Estimated by a model fitted to DFT

2H-MoS2 (P63/mmc), Nb on Mo's site next to interstitial F by ML-hybrid DFT (HSE06) => binding energy (positive if they attract) (Nb_Mo(-1) + F_i(-1) → Nb_Mo–F_i(-2)) -0.34 eV
rhombohedral AlLaO₃ (R-3c, no. 167), complex of a Li-on-La substitution and a Sc-on-La substitution by ML-estimated hybrid DFT (HSE06) => binding energy (positive if they attract) (Li_La(+1) + Sc_La(+1) → Li_La–Sc_La(+2)) 0.39 eV
beta-N₄Si₃, complex of a Ti-on-Si substitution and C in an interstitial position by surrogate hybrid DFT (HSE06) => binding energy (positive if they attract) (Fermi level at mid-gap) 0.83 eV
zincblende CdTe, complex of an I-on-Te substitution and a Ta-on-Cd substitution by ML-hybrid DFT (HSE06) => binding energy (positive if they attract) (I_Te(+1) + Ta_Cd(+1) → I_Te–Ta_Cd(+2)) -0.2 eV
ZrSiO4 (I41/amd), C on Si's site next to a vacancy of Zr by ML-predicted hybrid DFT (HSE06) => binding energy (positive if they attract) (C_Si(+1) + v_Zr(+1) → C_Si–v_Zr(+2)) 1 eV
monoclinic HfO₂, complex of a Se-on-O substitution and an O vacancy defect by surrogate hybrid DFT (HSE06) => binding energy (positive if they attract) (Se_O(0) + v_O(+1) → Se_O–v_O(+1)) 0.9 eV
hexagonal GaN, complex of a Cl-on-N substitution and a Hf-on-Ga substitution by surrogate hybrid DFT (HSE06) => binding energy (positive if they attract) (Cl_N(0) + Hf_Ga(+1) → Cl_N–Hf_Ga(+1)) 0.17 eV
beta-Ga2O3 (C2/m), F on O's site next to Zr on Ga's site by ML-predicted hybrid DFT (HSE06) => binding energy (positive if they attract) (between neutral defects) -0.62 eV
baddeleyite (O₂Zr), complex of a C-on-O substitution and N in an interstitial position by ML-hybrid DFT (HSE06) => binding energy (positive if they attract) (C_O(+4) + N_i(-1) → C_O–N_i(+3)) 3.68 eV
bixbyite In₂O₃, complex of a Ca-on-In substitution and a Mn-on-In substitution by ML-estimated hybrid DFT (HSE06) => binding energy (positive if they attract) (between neutral defects) 1.46 eV
sphalerite (SZn), complex of a Be-on-Zn substitution and Cl in an interstitial position by surrogate hybrid DFT (HSE06) => binding energy (positive if they attract) (between neutral defects) 0.55 eV
B4 OZn, complex of a P-on-O substitution and a Sr-on-Zn substitution by ML-estimated hybrid DFT (HSE06) => binding energy (positive if they attract) (Fermi level at the valence band's top) 1.47 eV
diamond cubic Si (Fd-3m), interstitial F next to interstitial Fe by estimated hybrid DFT (HSE06) => binding energy (positive if they attract) (Fermi level at mid-gap) 0.53 eV
CaF2 (Fm-3m), Mn on Ca's site next to O on F's site by ML-estimated hybrid DFT (HSE06) => binding energy (positive if they attract) (Fermi level at the conduction band's bottom) -0.47 eV
BN (F-43m, no. 216), complex of a La-on-B substitution and F in an interstitial position by ML-predicted hybrid DFT (HSE06) => binding energy (positive if they attract) (La_B(0) + F_i(0) → La_B–F_i(0)) 1.72 eV
cubic CeO₂, complex of a F-on-O substitution and an In-on-Ce substitution by ML-estimated hybrid DFT (HSE06) => binding energy (positive if they attract) (between neutral defects) 3.28 eV